Output of a DFT surrogate for materials that may not exist (not first-principles results).

We ran ML-r²SCAN on terbium osmium germanide (TbOsGe2) [Pnma] and found that its √⟨v_F²⟩ is 3.35 ×10⁵ m/s.